SnPtO$_{2}$ (tin platinum oxide) (Pbcm, #57) was studied in ML-r2SCAN, where its integrated intensity of the strongest infrared absorption band equals 623 km/mol.